Machine-learning estimates, not calculations

Formula  Theory  Remark  Ideal work of separation (W<sub>sep</sub>) [J m⁻²]
film of orthorhombic Zr<sub>3</sub>AlN(001) on hexagonal La(0001)  estimated r2SCAN+rVV10  -  2.3
film of tetragonal AgAlSe<sub>2</sub>(110) on tetragonal Ba<sub>2</sub>ZnN<sub>2</sub>(101)  estimated r2SCAN+rVV10  -  0.5
film of trirutile Bi<sub>2</sub>MgO<sub>6</sub>(110) on cubic BAs(110)  estimated r2SCAN+rVV10  -  3
film of TaN(10-11) (P-6m2) on hexagonal Dy(10-11)  estimated r2SCAN+rVV10  -  3.4
Cmcm TaB(010) on Pm-3m Na3OCl(110)  estimated r2SCAN+rVV10  this method failed a lab check: work of separation  0.9
film of monoclinic Ta<sub>6</sub>S(001) on tetragonal Nb<sub>3</sub>Si(110)  estimated r2SCAN+rVV10  -  5.4
film of cubic ScB<sub>12</sub>(110) on tetragonal FePt(100)  estimated r2SCAN+rVV10  -  4.8
film of cubic Pd<sub>3</sub>Sn(111) on L12 ThRh<sub>3</sub>(111)  estimated r2SCAN+rVV10  -  3.7